Approximate values: calculated results with some random noise added.

According to approximate r²SCAN, the E(0/2−) - E_VBM for a Cl_O-H_i pair in α-Al2O3 (R-3c) (remark: at or just beyond a band edge in HSE06) equals 8.0 eV.
The value we adopt for the approximate HSE06 E(+/0) - E_VBM of C on N's site next to a vacancy of N in BN (F-43m) (remark: C_N–v_N can rearrange into a lower defect) is about 1.24 eV.
Modelling a Si_Ge-Y_Ge pair in hexagonal GeO2 (remark: Si_Ge–Y_Ge can rearrange into a lower defect; the host may rearrange around Si_Ge–Y_Ge(+1); the host may rearrange around Si_Ge–Y_Ge(+2)) with approximate HSE06, one finds that the E(2+/+) - E_VBM is 0.62 eV.
Going by approximate HSE06, the E(0/−) - E_VBM for B on Si's site in 3C-SiC (F-43m) should be -0.02 eV.
For a Fe_Ga-O_N pair in hexagonal GaN, the E(+/0) - E_VBM expected from approximate HSE06 is about 2.2 eV.
We consider Ti on Mg's site next to a vacancy of O in MgO (Fm-3m), for which the approximate r²SCAN E(0/−) - E_VBM is 5.4 eV.
For reference, the approximate r²SCAN E(2+/+) - E_VBM for C on N's site next to C on Si's site in beta-Si3N4 (P63/m) is about 0.09 eV.
For a Zr_Sc-Vac_Sc pair in cubic O3Sc2 (Ia-3) (remark: the host may rearrange around Zr_Sc–v_Sc(+2); the host may rearrange around Zr_Sc–v_Sc(+1)), we find the approximate HSE06 E(2+/+) - E_VBM to be 1.0 eV.
The approximate PBE0 prediction for the E(2−/4−) - E_VBM of Si on Al's site next to Zn on Al's site in α-Al2O3 (R-3c) (remark: some electrons of Si_Al–Zn_Al(-4) may be the host's own; Si_Al–Zn_Al(-4) may not be converged) is 8.1 eV.
According to approximate r²SCAN, the E(−/2−) - E_VBM for an Al_Si-Vac_O pair in orthorhombic N2OSi2 (Cmc21) (remark: at or just beyond a band edge in HSE06) equals 5.78 eV.
In this work, the E(+/−) - E_VBM for a Ta_Zr-O_i pair in monoclinic O2Zr (remark: Ta_Zr–O_i(+1) is lower with its parts further apart) at the approximate r²SCAN level is about 1.5 eV.
Turning to Na on Ca's site in CaF2 (Fm-3m), the approximate r²SCAN E(+/0) - E_VBM amounts to about -0.15 eV.
Approximate PBE0 | a Li_Al-Y_Al pair in wurtzite AlN (remark: the host may rearrange around Li_Al–Y_Al(+1)) | E(+/−) - E_VBM | 1.4 eV
At the approximate HSE06 level, the E(2−/3−) - E_VBM for Ga on As's site next to Si on As's site in zinc-blende GaAs (F-43m) is about 1.3 eV.
